Every entry in this file is a machine-learned estimate of what the listed functional would return, not a calculated or measured result. Some random noise has been added.

The estimated HSE06 hybrid DFT value of the interstitial trapping energy (energy before capture minus energy after, neutral charge states throughout) for interstitial Ta added to a monovacancy with three Si substituted in its first shell in diamond-cubic Ge (Fd-3m) is 3.58 eV.
Within the estimated r2SCAN meta-GGA approximation, the interface segregation energy (lowest-energy interface site minus semiconductor bulk site) for N on the Si sublattice placed at the Nb3In (relaxed from COD 1538629)-on-Si (111) interface (remark: an idealized interface) takes the value -2.80 eV.
Within the estimated HSE06 hybrid DFT approximation, the complex binding energy (neutral pair from neutral constituents, energy cost of separating the pair) for the Ag$_{i}$–Co$_{i}$ complex in zinc-blende aluminium arsenide takes the value 0.50 eV.
Turning to a nearest-neighbor Al_i–Ti_Si pair in diamond cubic silicon, the estimated HSE06 hybrid DFT binding energy of the complex for neutral pair from neutral constituents (energy cost of separating the pair) amounts to 1.6 eV.
Property: segregation energy (best interface site versus semiconductor bulk, negative values favour pile-up); system: an extra Hf atom between lattice sites at an interface site in the Pd (fcc)/Si (100) stack (remark: an idealized interface); estimated r2SCAN meta-GGA value: -3.3 eV.
Estimated HSE06 hybrid DFT predicts the binding energy (neutral defects, isolated defects minus complex) for a nearest-neighbor Bi(Sb)–Te(Sb) pair in zinc-blende GaSb to be 0.5 eV.
For a defect pair of interstitial fluorine and bromine replacing antimony in gallium(III) antimonide-I, estimated HSE06 hybrid DFT gives the binding energy for neutral pair from neutral constituents (positive = bound) as 1.5 eV.
Evaluating the best-site segregation energy for interstitial Al at the interface that SiGe (110) forms with Sc3Si5 (remark: an idealized interface) with estimated r2SCAN meta-GGA gives -2.39 eV.
This section concerns P occupying one Si site at the Re/Si (100) interface (remark: an idealized interface), whose dopant segregation energy in estimated r2SCAN meta-GGA is about -0.7 eV.
When Ta (110) on MgO (110) with 0.82 ML of H trapped beneath the film (remark: not checked against measurements) is treated with estimated r2SCAN meta-GGA, the interfacial work of separation is about 1.2 J m⁻².
Going by estimated r2SCAN meta-GGA, the relaxed work of separation for TiN (110) covered first with B at 12.4 atoms per nm² and then with Pd (111) (remark: not checked against measurements) should be about 3.6 J m⁻².
What does estimated HSE06 hybrid DFT give for the binding energy (positive if they attract) (between neutral defects) of Co on Si's site next to Mo on Si's site in diamond cubic Si (Fd-3m)? 1.4 eV.
At the estimated r²SCAN+rVV10 level, the interfacial work of separation for the In (101)/Hf-terminated SrHfO3 (101) stack with F impurities at 3.0e14 cm⁻² between the layers (remark: this method failed a lab check: a work of adhesion's change between two substrates) is 1.0 J m⁻².
The estimated HSE06 hybrid DFT number for the binding energy of the added interstitial of the B_i defect trapped by the vacancy-centred N4V cluster in diamond-cubic Ge (Fd-3m) (remark: all defects neutral) is 3.7 eV.
Q: What is the estimated r2SCAN meta-GGA interface segregation energy (lowest-energy interface site minus semiconductor bulk site) for Te occupying one Ge site sitting between the CuZn film and the Ge (111) surface (remark: an idealized interface)? A: -1.00 eV.
